{"compound": "MoO₄Zr(110) surface", "space_group": "P-42₁m, tetragonal", "method": "ML-r2SCAN meta-GGA", "tensile surface stress averaged over directions [N/m]": 0.6}
{"compound": "BiHfNbO₆(10-12) surface", "space_group": "P-31c, trigonal", "method": "ML-r2SCAN meta-GGA", "tensile surface stress averaged over directions [N/m]": -0.2}
{"compound": "CrS₄Te(100) surface", "space_group": "P2/m, monoclinic", "method": "ML-r2SCAN+rVV10", "tensile surface stress averaged over directions [N/m]": 0.3}
{"compound": "B₂Co₃IrNi₂Ru₄Zr₆(001) surface", "space_group": "P4mm, tetragonal", "method": "ML-r2SCAN meta-GGA", "tensile surface stress averaged over directions [N/m]": 2.1}
{"compound": "Cu₂GaNb(100) surface", "space_group": "Fm-3m, cubic", "method": "ML-r2SCAN meta-GGA", "tensile surface stress averaged over directions [N/m]": 2.7}
{"compound": "NaB3SeO7", "space_group": "P21/c", "system": "(111) surface", "method": "ML-r2SCAN meta-GGA", "tensile surface stress averaged over directions [N/m]": 0.1}
{"compound": "As₃SbSi₂Zn₂(20-1) surface", "space_group": "C2, monoclinic", "method": "ML-r2SCAN meta-GGA", "tensile surface stress averaged over directions [N/m]": 1.3}
{"compound": "Ba₂Fe₂LiN₃(110) surface", "space_group": "C2/c, monoclinic", "method": "ML-r2SCAN meta-GGA", "tensile surface stress averaged over directions [N/m]": 0.5}
{"compound": "Co₄Ga(001) surface", "space_group": "I4/m, tetragonal", "method": "ML-r2SCAN meta-GGA", "tensile surface stress averaged over directions [N/m]": 2.4}
{"compound": "AlInNi₂Yb₂(111) surface", "space_group": "P4/mmm, tetragonal", "method": "ML-r2SCAN meta-GGA", "tensile surface stress averaged over directions [N/m]": 0.8}
{"compound": "Ac₂Se₄Zn(0001) surface", "space_group": "R-3m, rhombohedral", "method": "ML-r2SCAN+rVV10", "tensile surface stress averaged over directions [N/m]": 0.5}
{"compound": "Cr2SnSeO8", "space_group": "Cmmm", "system": "(112) surface", "method": "ML-r2SCAN+U", "tensile surface stress averaged over directions [N/m]": 1.1}